Estimated by a model fitted to DFT

[ML-r2SCAN+rVV10] Mo₃Te₄(11-20) (R-3) on Zr(0001) (P6₃/mmc): work of separation (WoS) = 2.18 J/m²
[ML-r2SCAN+rVV10] Ni₂Si(100) (Pnma) on Bi₂O₂Te(112) (I4/mmm) (remark: this method failed a lab check: work of separation): work of separation (WoS) = 1.79 J/m²
[ML-r2SCAN+rVV10] Ag(110) (Fm-3m) on Li(110) (Im-3m): work of separation (WoS) = 1.89 J/m²
[ML-r2SCAN+rVV10] P4/mmm MnGa(001) on Fm-3m KCl(100) (remark: this method failed a lab check: work of separation): work of separation (WoS) = 0.35 J/m²